Surrogate-model predictions

Crystal  Symmetry  Case  Method  Remark  Result
cubic Sc$_{2}$O$_{3}$  -  (Hf$_{Sc}$ + Sn$_{Sc}$) complex  ML-HSE06 hybrid DFT  shallow levels aren't counted  (2-/0) transition level above the valence band 5.39 eV
3C-SiC  -  Sn–vacancy pair moving on the Si sublattice, q=-2  surrogate HSE06 hybrid DFT  -  migration barrier 3.76 eV
monoclinic HfO$_{2}$  -  (Ba$_{Hf}$ + N$_{i}$) complex  ML-predicted HSE06 hybrid DFT  -  E$_{b}$ (positive if bound) for (Ba$_{Hf}$-N$_{i}$)$^{-}$ formed from Ba$_{Hf}^{2-}$ + N$_{i}^{+}$ 1.45 eV
rutile SnO$_{2}$  P4$_{2}$/mnm  (F$_{O}$ + Cr$_{i}$) complex  ML-predicted HSE06 hybrid DFT  -  E$_{b}$ (positive if bound) for neutral pair from neutral constituents 0.25 eV
β-Ga$_{2}$O$_{3}$  -  (Ca$_{Ga}$ + La$_{Ga}$) complex  ML-estimated HSE06 hybrid DFT  -  E$_{b}$ (positive if bound) for Fermi level at the host's own trapped hole's level 0.15 eV
diamond-cubic Si  -  interstitial Fe (Fe$_{i}$) diffusion, q=+2  surrogate r2SCAN meta-GGA  -  migration barrier 0.81 eV
ordered Hf$_{0.5}$Zr$_{0.5}$O$_{2}$  Pc  (P$_{O}$ + Si$_{Hf}$) complex, ordered mixed crystal  ML-estimated HSE06 hybrid DFT  shallow levels aren't counted  (5+/7+) transition level above the valence band 1.33 eV
A-La$_{2}$O$_{3}$  -  (Te$_{O}$ + W$_{La}$) complex  estimated HSE06 hybrid DFT  -  E$_{b}$ (positive if bound) for (Te$_{O}$-W$_{La}$)$^{+}$ formed from Te$_{O}^{0}$ + W$_{La}^{+}$ 1.2 eV
zinc-blende BAs  -  interstitial Mo (Mo$_{i}$) diffusion, q=+2  ML-r2SCAN meta-GGA  -  migration barrier 2.5 eV
wurtzite ZnO  -  La–vacancy pair moving on the Zn sublattice, q=-1  ML-estimated r2SCAN meta-GGA  -  migration barrier 1.58 eV
h-BN  P6$_{3}$/mmc  (Ba$_{B}$ + N$_{B}$) complex  ML-HSE06 hybrid DFT  shallow levels aren't counted  acceptor ionization energy (-/0) 3.25 eV
beta-Si3N4  P63/m  La on Si's site next to a vacancy of N  ML-HSE06 hybrid DFT  shallow levels aren't counted  acceptor ionization energy (-/0) 3.46 eV
wurtzite AlN  P6$_{3}$mc  (Ga$_{Al}$ + Fe$_{i}$) complex  ML-HSE06 hybrid DFT  -  E$_{b}$ (positive if bound) for (Ga$_{Al}$-Fe$_{i}$)$^{3+}$ formed from Ga$_{Al}^{0}$ + Fe$_{i}^{3+}$ 0.03 eV
wurtzite GaN  P6$_{3}$mc  (Mn$_{Ga}$ + Y$_{Ga}$) complex  estimated HSE06 hybrid DFT  shallow levels aren't counted  (0/+) donor level above the valence band 0.88 eV
diamond-cubic Ge  Fd-3m  (Sn$_{Ge}$ + Mn$_{i}$) complex  estimated HSE06 hybrid DFT  -  E$_{b}$ (positive if bound) for (Sn$_{Ge}$-Mn$_{i}$)$^{+}$ formed from Sn$_{Ge}^{0}$ + Mn$_{i}^{+}$ 0.11 eV
CuAu-I ordered In$_{0.5}$Ga$_{0.5}$As  -  (Mo$_{Ga}$ + Nb$_{In}$) complex, ordered mixed crystal  ML-estimated HSE06 hybrid DFT  shallow levels aren't counted  (2+/3+) triple donor level above the valence band 0 eV